Estimated by a model fitted to DFT

{"formula": "m-HfO₂", "case": "defect pair of Nb on the Hf site and an O-on-Hf antisite", "xc": "ML-estimated HSE06", "association energy for (Nb_Hf-O_Hf)⁻⁴ formed from Nb_Hf⁰ + O_Hf⁻⁴ (> 0 is attractive) [eV]": 0.8}